Machine-learning estimates, not calculations

| formula | symmetry | system | method | remark | result |
|---|---|---|---|---|---|
| 4H-silicon carbide | - | Si-site Bi neighboring the C self-interstitial | ML-predicted HSE06 | shallow levels aren't counted | acceptor ionization energy (0/-) 1.87 eV |
| zinc-blende indium phosphide | - | P-site Ga neighboring In-site Zr | ML-predicted HSE06 | shallow levels aren't counted | transition level ε(+/0) measured from the VBM 0.52 eV |
| HfZrO4 | Pc | Se on O's site next to interstitial N, an ordered alloy | ML-predicted HSE06 | shallow levels aren't counted | transition level ε(3+/+) measured from the VBM 1.91 eV |
| ZB gallium arsenide | - | Ga-site Ta neighboring As-site Te | surrogate HSE06 | shallow levels aren't counted | transition level ε(2+/+) measured from the VBM 0.4 eV |
| monoclinic zirconia | - | Zr-site Ba neighboring Zr-site Sb | ML-HSE06 | shallow levels aren't counted | transition level ε(2+/+) measured from the VBM 0.51 eV |
| monoclinic hafnium oxide | - | Hf-site Li neighboring Hf-site W | estimated HSE06 | shallow levels aren't counted | transition level ε(2-/3-) measured from the VBM 4.28 eV |
| beta-gallium oxide | - | Ga-site Hf neighboring a Cu interstitial | ML-HSE06 | shallow levels aren't counted | transition level ε(3+/2+) measured from the VBM 1.44 eV |
| α-alumina | - | Al-site Ag neighboring O-site F | ML-HSE06 | shallow levels aren't counted | transition level ε(+/0) measured from the VBM 0.83 eV |
| anatase titanium dioxide | - | Ti-site Ag neighboring a H interstitial | ML-predicted HSE06 | shallow levels aren't counted | transition level ε(+/0) measured from the VBM 1.04 eV |
| zinc-blende SiGe | - | Si-site C neighboring Ge-site N, atomically ordered alloy | ML-estimated HSE06 | shallow levels aren't counted | acceptor ionization energy (0/-) 0.65 eV |
| cubic Y2O3 | Ia-3 | Al on Y's site next to interstitial Li | estimated HSE06 | shallow levels aren't counted | transition level ε(+/0) measured from the VBM 5.01 eV |
| CuAu-I ordered GaInAs2 | - | Cl interstitial neighboring a Ni interstitial, atomically ordered alloy | ML-HSE06 | shallow levels aren't counted | transition level ε(+/0) measured from the VBM 0.45 eV |
| tetragonal SrTiO3 | I4/mcm | interstitial Cr next to interstitial Ti | ML-estimated HSE06 | shallow levels aren't counted | transition level ε(6+/5+) measured from the VBM 1.98 eV |
| alpha-quartz germanium dioxide | P3_121 | Ge-site Ag neighboring Ge-site W | estimated HSE06 | shallow levels aren't counted | acceptor ionization energy (0/-) 2.7 eV |
| β-silicon nitride | P6_3/m | Si-site Ta neighboring an O interstitial | ML-HSE06 | shallow levels aren't counted | transition level ε(-/2-) measured from the VBM 5.18 eV |
| low quartz (silica) | - | Si-site As neighboring a C interstitial | estimated HSE06 | shallow levels aren't counted | acceptor ionization energy (0/-) 4.82 eV |
| rutile tin dioxide | P4_2/mnm | O-site N neighboring a Co interstitial | surrogate HSE06 | shallow levels aren't counted | transition level ε(2+/+) measured from the VBM 1.67 eV |
| zinc-blende ZnS | F-43m | Cl on S's site next to Sb on Zn's site | ML-HSE06 | shallow levels aren't counted | transition level ε(+/0) measured from the VBM 1.94 eV |
| w-aluminum nitride | - | N-site S neighboring N-site Se | ML-HSE06 | shallow levels aren't counted | transition level ε(2+/+) measured from the VBM 4.75 eV |
| carbon | Fd-3m | S substitutional neighboring a vanadium interstitial | ML-estimated HSE06 | shallow levels aren't counted | transition level ε(+/0) measured from the VBM 3.43 eV |
| boron nitride | F-43m | B-site Mg neighboring N-site P | ML-HSE06 | shallow levels aren't counted | acceptor ionization energy (0/-) 2.19 eV |
| 2H-WSe2 | P63/mmc | Al on W's site next to K on W's site | ML-HSE06 | shallow levels aren't counted | transition level ε(-/2-) measured from the VBM 0.68 eV |
| IGZO | P2/m | Zn-site Sc neighboring In-site W, atomically ordered alloy | surrogate HSE06 | shallow levels aren't counted | transition level ε(4+/3+) measured from the VBM 1.8 eV |
| wurtzite gallium nitride | - | Fe interstitial neighboring a Na interstitial | ML-HSE06 | shallow levels aren't counted | transition level ε(2+/+) measured from the VBM 2.17 eV |